A fitted model's guesses for possibly hypothetical materials (not simulated directly).

With ML-r2SCAN meta-GGA, we obtain for Ga2 Ge1 O5 (Pnnm, no. 58) (remark: without LO-TO splitting) a highest zone-center phonon frequency of 923 cm-1.
Calculations on a Ce1 Fe3 Pd2(10-11) slab (P6/mmm, no. 191) with ML-r2SCAN meta-GGA yield an adsorption energy of F by r2SCAN of -2.1 eV.
Calculations on C on Bi's site in SrHg2Bi2 (I41/amd) (in the growth that favours it most) with ML-r2SCAN+rVV10 with HSE06 band edges (remark: further charges may be stable) yield a formation energy with Fermi level in mid gap of 3.9 eV.
With ML-r2SCAN+U and HSE06, we obtain for Ge1 Ni1 O6 Sc2 (P2_1/c, no. 14) a static dielectric constant of 18.
With ML-r2SCAN meta-GGA, we obtain for Br1 Cd1 Lu1 Se2 (C2/m, no. 12) (at 300 K) an isotopically pure lattice thermal conductivity of 1.0 W/(m K).
With ML-r2SCAN+rVV10 on a learned potential's paths, we obtain for interstitial Be diffusion in Be1 Hg1 Sr2 Te6 (P-1, no. 2) (ion charge: 2, path: the easiest) a migration barrier of 0.5 eV.
Calculations on C on As's site in Ba3SbAs (P63/mmc) with ML-r2SCAN+rVV10 with HSE06 band edges (remark: further charges may be stable) yield a transition level above valence band (0/-1) of 0.8 eV.
With ML-r2SCAN and HSE06, we obtain for Ag2 Mn1 S4 Si1 (I-4, no. 82) an electronic permittivity of 5.4.
Calculations on amorphous Al37B36La27 oxynitride with 25% N with ML-r2SCAN meta-GGA (remark: a learned potential made the glass) yield a static dielectric constant of 13.
With ML-r2SCAN with HSE06's shift, we obtain for Hf0.75Ge0.15La0.1O1.95 glass (remark: a learned potential made the glass; this method failed a lab check) an estimated Tauc gap of 5.4 eV.
With ML-r2SCAN meta-GGA, we obtain for silicon boron zirconium aluminum oxynitride glass (Si0.49B0.28Zr0.17Al0.06O1.423N0.271) (remark: a learned potential made the glass) a static dielectric constant of 6.5.
Calculations on a film of F-43m InP(110) on I-42d CuAlS2(101) with ML-r2SCAN+rVV10 with HSE06 band edges yield a valence offset (film less substrate) of 0.3 eV.
Calculations on Cu1 Hf3 N3 Se2 (R-3m, no. 166) with ML-r2SCAN meta-GGA yield a mean electron effective mass of 0.7 m_e.
Calculations on Ge1 Hg2 P4 Sn1 (I-42m, no. 121) with ML-HSE06 hybrid DFT yield an estimated band gap of 0.2 eV.
Calculations on In on Mg's site in Mg2ZnO3 (P-3m1) with ML-r2SCAN with HSE06 band edges (remark: further charges may be stable) yield a transition level above valence band (+1/0) of 4.8 eV.
Calculations on the Ge–Si0.375Ge0.625 heterointerface on a (001) GaAs0.9375P0.0625 substrate with ML-HSE06 + spin-orbit coupling (remark: this method failed a lab check) yield a hole barrier from the first layer into the second of 0.3 eV.
Calculations on Ga1 Hg2 Ni6 (P-3m1, no. 164) with ML-r2SCAN meta-GGA yield a plasma frequency of 4.4 eV.
Calculations on the interface between LaCu2 and ZnO(000-1) with ML-r2SCAN with HSE06 band edges (remark: this method failed a lab check) yield an electron barrier of -0.1 eV.
Calculations on In4S3 (R-3m) with ML-r2SCAN+rVV10, from the Fermi surface yield a mean plasma frequency of 2.8 eV.
Calculations on Co2 K3 Mn6 Rb1 Se16 (P2/m, no. 10) with ML-r2SCAN meta-GGA yield a bulk modulus of 28 GPa.
Calculations on C4 F7 O5 S1 (P2_12_12_1, no. 19) with ML-r2SCAN+rVV10 yield a hole mass of 19 m_e.
Calculations on S in dilute solid solution in bcc lanthanum with ML-r2SCAN meta-GGA yield a heat of solution from its element of -2.8 eV.
With ML-r2SCAN with HSE06 band edges, we obtain for the interface between TiCo3 and GaN(0001) (remark: this method failed a lab check) an electron barrier of 0.9 eV.
With ML-r2SCAN+U, we obtain for B4 Fe1 S7 (P2_1/m, no. 11) (at 300 K) an isotopically pure lattice thermal conductivity of 9 W/(m K).